ML-DFT-r2SCAN gives a dilute Ni solute in Cr in Im-3m an impurity solution energy relative to its pure element of 0.5 eV.

ML-DFT-r2SCAN predicts that the dilute limit of La doping in bcc Ta has an impurity solution energy relative to its pure element of 2.9 eV.

ML-DFT-r2SCAN gives the dilute limit of Re doping in Mn in Im-3m an impurity solution energy relative to its pure element of 0.2 eV.

ML-DFT-r2SCAN predicts that the dilute limit of Nb doping in Cu has an impurity solution energy relative to its pure element of 1.3 eV.